{"formula": "amorphous Al72Na28 oxide", "xc": "ML-r²SCAN", "remark": "a learned potential made the glass", "DC dielectric constant": 7.6}
{"formula": "aluminum tungsten bismuth strontium oxynitride glass (Al0.36W0.25Bi0.22Sr0.17O1.634N0.104)", "xc": "ML-r²SCAN", "remark": "a learned potential made the glass", "DC dielectric constant": 12.0}
{"formula": "amorphous Al57Ti23Nb20 oxide", "xc": "ML-r²SCAN", "remark": "a learned potential made the glass", "DC dielectric constant": 15.3}
{"formula": "Ta0.46Hf0.34Ti0.2Ox glass", "xc": "ML-r²SCAN", "remark": "a learned potential made the glass", "DC dielectric constant": 19.9}
{"formula": "Zr0.64Al0.15Sc0.11Ti0.1Ox glass", "xc": "ML-r²SCAN", "remark": "a learned potential made the glass", "DC dielectric constant": 21.5}
{"formula": "Zn0.67Ga0.21Si0.08Ge0.04Ox glass", "xc": "ML-r²SCAN", "remark": "a learned potential made the glass", "DC dielectric constant": 11.3}
{"formula": "Ta0.35Si0.34Bi0.23Ga0.08Ox glass", "xc": "ML-r²SCAN", "remark": "a learned potential made the glass", "DC dielectric constant": 12.7}
{"formula": "Ti0.62Nb0.19La0.19Ox glass", "xc": "ML-r²SCAN", "remark": "a learned potential made the glass", "DC dielectric constant": 28.8}
{"formula": "Hf0.64Al0.28Mg0.08Ox glass", "xc": "ML-r²SCAN", "remark": "a learned potential made the glass", "DC dielectric constant": 16.0}
{"formula": "amorphous Si42Au31Y27 oxide", "xc": "ML-r²SCAN", "remark": "a learned potential made the glass", "DC dielectric constant": 10.7}
{"formula": "Zr0.68Hf0.18La0.14Ox glass", "xc": "ML-r²SCAN", "remark": "a learned potential made the glass", "DC dielectric constant": 23.5}
{"formula": "amorphous Te21S46Zr33", "xc": "ML-r²SCAN", "remark": "a learned potential made the glass", "DC dielectric constant": 22.5}
{"formula": "amorphous La57Fe43 oxide", "xc": "ML-r²SCAN", "remark": "a learned potential made the glass", "DC dielectric constant": 21.3}
{"formula": "amorphous Ge25Se12Sb7Y56", "xc": "ML-r²SCAN", "remark": "a learned potential made the glass", "DC dielectric constant": 18.6}
{"formula": "Se0.42Sb0.32S0.26 glass", "xc": "ML-r²SCAN", "remark": "a learned potential made the glass", "DC dielectric constant": 22.2}
{"formula": "Bi0.66Si0.34Ox glass", "xc": "ML-r²SCAN", "remark": "a learned potential made the glass", "DC dielectric constant": 18.6}
{"formula": "SiNH glass (atomic ratio Si:N:H = 69:14:17, density 2.355 g/cm³)", "xc": "ML-r²SCAN", "remark": "a learned potential made the glass", "DC dielectric constant": 14.3}
{"formula": "As0.49Te0.26Ge0.25 glass", "xc": "ML-r²SCAN", "remark": "a learned potential made the glass", "DC dielectric constant": 20.5}
{"formula": "Si0.51Sr0.29As0.2 glass", "xc": "ML-r²SCAN", "remark": "a learned potential made the glass", "DC dielectric constant": 14.5}
{"formula": "Zr0.59Nb0.21Ca0.2Ox glass", "xc": "ML-r²SCAN", "remark": "a learned potential made the glass", "DC dielectric constant": 21.6}
{"formula": "amorphous Zn43In34Ag23 oxide", "xc": "ML-r²SCAN", "remark": "a learned potential made the glass", "DC dielectric constant": 15.0}
{"formula": "amorphous Sr56Hf44 oxide", "xc": "ML-r²SCAN", "remark": "a learned potential made the glass", "DC dielectric constant": 14.7}
{"formula": "amorphous B44N19H37 at 1.436 g/cm³", "xc": "ML-r²SCAN", "remark": "a learned potential made the glass", "DC dielectric constant": 4.53}
{"formula": "Hf0.6Si0.3Y0.1Ox glass", "xc": "ML-r²SCAN", "remark": "a learned potential made the glass", "DC dielectric constant": 13.2}
{"formula": "Te0.43Ge0.37Ga0.2 glass", "xc": "ML-r²SCAN", "remark": "a learned potential made the glass", "DC dielectric constant": 21.1}
{"formula": "aluminum hafnium oxynitride glass (Al0.52Hf0.48O0.781N0.639)", "xc": "ML-r²SCAN", "remark": "a learned potential made the glass", "DC dielectric constant": 16.3}
{"formula": "Nb0.53Bi0.47Ox glass", "xc": "ML-r²SCAN", "remark": "a learned potential made the glass", "DC dielectric constant": 28.7}
{"formula": "Se0.41Te0.38Ga0.21 glass", "xc": "ML-r²SCAN", "remark": "a learned potential made the glass", "DC dielectric constant": 21.5}
{"formula": "silicon lanthanum oxynitride glass (Si0.88La0.12O1.031N0.606)", "xc": "ML-r²SCAN", "remark": "a learned potential made the glass", "DC dielectric constant": 8.0}
{"formula": "amorphous B38Co33Bi15Ge14 oxide", "xc": "ML-r²SCAN", "remark": "a learned potential made the glass", "DC dielectric constant": 9.9}
{"formula": "amorphous Si81Mg19 oxynitride with 22% N", "xc": "ML-r²SCAN", "remark": "a learned potential made the glass", "DC dielectric constant": 6.02}
{"formula": "amorphous P54Zn30Ga16 oxide", "xc": "ML-r²SCAN", "remark": "a learned potential made the glass", "DC dielectric constant": 6.65}